hexagonal Zr10Pb3Sn3 in P-62m by ML-DFT (r2SCAN) -> bulk modulus 109 GPa
orthorhombic Hf6CrRh in Cmmm by ML-DFT (r2SCAN) -> bulk modulus 118 GPa
Sr2In5Sn4 in C2/m by ML-DFT (r2SCAN) -> bulk modulus 38.6 GPa
orthorhombic LaMgGa3 in Cmcm by ML-DFT (r2SCAN) -> bulk modulus 65 GPa